At the ML-r2SCAN level, glassy Ge<sub>15</sub>Se<sub>59</sub>Ba<sub>26</sub> (remark: a learned potential made the glass) shows a static relative permittivity of 14.0.

At the ML-HSE06 level, SrAl<sub>2</sub>O<sub>4</sub> [P2<sub>1</sub>/c] shows an estimated E<sub>g</sub> of 6.13 eV.

According to ML-r2SCANh, LaTa<sub>7</sub>O<sub>19</sub> [P-6c2] has a static dielectric constant κ of 38.3.

At the ML-r2SCAN+rVV10 level, ordered SrBr<sub>1.5</sub>Cl<sub>0.5</sub> [C2/m] shows a CBM effective mass of 0.50 m_0.

According to ML-HSE06 with spin–orbit coupling, In0.25Al0.75As/In0.5625Ga0.4375P on Si(001) (remark: this method failed a lab check) has a valence band lineup (In<sub>0.25</sub>Al<sub>0.75</sub>As measured from In<sub>0.5625</sub>Ga<sub>0.4375</sub>P) of 0.16 eV.

According to ML-r2SCAN, the (2-1-16) facet of Hf<sub>2</sub>Cu<sub>4</sub>Pd<sub>5</sub>Ru<sub>5</sub> [R-3] has a surface energy per unit area of 2.03 J/m2.

According to ML-r2SCAN, Zr2Fe2Ag [P4/mbm] has a bulk modulus of 113 GPa.

According to ML-r2SCAN with HSE06 band edges, an Al dopant on a Zn site in ZnGa<sub>2</sub>S<sub>4</sub> [I-4] (growth conditions most conducive to defect formation) (remark: further charges may be stable) has an E<sub>form</sub> (E<sub>F</sub> at midgap) of -0.20 eV.

At the ML-r2SCAN, quasi-harmonic to first order level, TaMnFeGa [Fmmm] shows an average linear CTE at 300 K (r2SCAN) of 11.0 10⁻⁶/K.

According to ML-r2SCAN, Fe<sub>2</sub>Ge<sub>2</sub>O<sub>7</sub> [C2/m] (remark: without LO-TO splitting) has a highest Γ-point phonon frequency of 957 cm-1.

According to ML-DD-RSH-CAM with spin-orbit coupling, SrY<sub>2</sub>Te<sub>4</sub> [R-3m] has an estimated E<sub>g</sub> of 1.81 eV.

At the ML-r2SCAN+rVV10 with HSE06 band edges level, monolayer MoSi2N4 on Ta(110) (remark: this method failed a lab check) shows a Φ<sub>Bn</sub> of 0.61 eV.